These notes report only estimates from a machine-learned model of what the named methods would give, not calculations or measurements. Some random noise has been added.

Result for the Mo$_{3}$Si/Ge(111) interface with substitutional boron (remark: an idealized interface), ML-predicted DFT (r2SCAN) level, interface segregation energy (referenced to the dopant inside the semiconductor, negative if the best interface site attracts it): about -0.6 eV.
The ML-predicted hybrid DFT (HSE06) functional places the cumulative binding energy for a complex of one vacancy and one B and one Be on adjoining lattice sites in diamond cubic Si (Fd-3m) (remark: all defects neutral) at 2.36 eV.
The value we adopt for the ML-predicted hybrid DFT (HSE06) binding energy of the complex (energy released on pairing) for neutral pair from neutral constituents of the carbon-antimony pair (C_N–Sb_N) in β-Si3N4 is 1.6 eV.
ML-predicted hybrid DFT (HSE06) predicts the capture energy (drop in energy on adding one neutral interstitial to the neutral cluster) for the C_i defect held at a complex of one vacancy and one C on adjoining lattice sites in diamond cubic silicon to be 4.62 eV.
Turning to the nearest-neighbour pair of a single Se vacancy and one cobalt atom adsorbed on the sheet in 1L MoSe$_{2}$, the ML-predicted hybrid DFT (HSE06) binding energy (separated minus paired, all defects neutral) amounts to 2.7 eV.
Q: What is the ML-predicted hybrid DFT (HSE06) binding energy (positive if they attract) (between neutral defects) for a bromine atom occupying a silicon lattice site paired with a fluorine atom occupying a silicon lattice site in zinc-blende SiGe (F-43m, an ordered alloy)? A: about 1.7 eV.
